Q: What does ML-DFT (r2SCAN) give for the (102) surface of IrRh2W7 (I-42d)?
A: The WF is 4.6 eV.

Task: estimate the ML-r²SCAN+rVV10 with HSE06 band edges result for Zr5Te4(110)/monoclinic BiVO4(010) (remark: this method failed a lab check).
Answer: electron injection barrier 0.3 eV